formula  theory  remark  E [GPa]
Mg0.76Si0.24O0.949N0.194 glass  ML-r²SCAN+rVV10  a learned potential made the glass  127
(Al2O3)0.205(HfO2)0.325(ZrO2)0.289(SiO2)0.181 glass  ML-r²SCAN+rVV10  a learned potential made the glass  131
Al0.36Hf0.34Sc0.16Y0.14O0.888N0.521 glass  ML-r²SCAN+rVV10  a learned potential made the glass  148
Ga13As46Te23S18 glass  ML-r²SCAN+rVV10  a learned potential made the glass  26.2